Output of a DFT surrogate for real and hypothetical materials (not simulated directly)

compound  symmetry  system  functional  remark  result
CaZnCdHgTe2Se2  P1  -  ML-DFT-HSE06  -  electronic part of the relative permittivity (εel) 6.45
KBaBiPuO7  Imma  (100) surface  ML-DFT-r2SCAN  -  surface energy γ 0.61 J/m^2
Y₅B₂  P3̄m1  -  ML-PBEsol with spin–orbit coupling  -  electron-phonon resistivity at 300 K 141 μΩ·cm
AuPb₃/α-Ga₂O₃(0001) stack  -  -  ML-DFT-r2SCAN  -  interfacial energy 1.08 J/m^2
K₂Li₃Fe₅O₁₀  P2₁/m  (101̄) facet  ML-r²SCAN+U+rVV10  -  E_vac − E_VBM 4.04 eV
amorphous Y64Zr20Sr16 oxynitride with 36% N  -  -  ML-r²SCAN with HSE06's shift  a learned potential made the glass; this method failed a lab check  predicted optical band gap Eg from the Tauc plot 3.18 eV
LaMn₂GeC  Cmcm  (130) facet  ML-DFT-r2SCAN  -  surface energy γ 1.25 J/m^2
CsAgSnTe₃  Cmc2₁  temperature: 300  ML-r²SCAN+rVV10  -  r2SCAN-BTE orientationally averaged lattice thermal conductivity at 300 K in the isotopically pure limit 0.39 W/(m·K)
YAgO₂  P4̄2₁m  point defect N_O  ML-r²SCAN+rVV10 with HSE06 band edges  further charges may be stable  acceptor ionization energy (-/0) 1.25 eV
LaZn₅/F-terminated diamond(111) stack  -  -  ML-r²SCAN with HSE06 band edges  this method failed a lab check  n-type Schottky barrier 0.31 eV
Ca₀.₅Ba₀.₅TiO₃/KNb₀.₅Ta₀.₅O₃ heterojunction, coherently strained to (001)-oriented K₀.₅Ag₀.₅NbO₃  -  -  an ML model of a dielectric-dependent hybrid with spin–orbit coupling  this method failed a lab check  valence band lineup (first layer measured from the second layer) 0.25 eV
RaCa₇Te₄W₄O₃₂  P4̄  -  ML-DFT-r2SCAN  -  static dielectric constant 13.3
Fe₃Si/BAs(110) stack  -  -  ML-DFT-r2SCAN  -  interfacial energy 2.31 J/m^2
FeZn₂Sb  Cm  -  ML-r²SCAN+rVV10  -  ΔHf 0.08 eV/atom
Ca3SnO  P63/mmc  -  ML-r²SCAN+U+rVV10  -  predicted VBM–CBM gap 0.60 eV
non-crystalline Al₂O₃-Nb₂O₅ (molar ratio 95:5)  -  -  ML-r²SCAN+rVV10  a learned potential made the glass  mass per unit volume 3.33 g/cm^3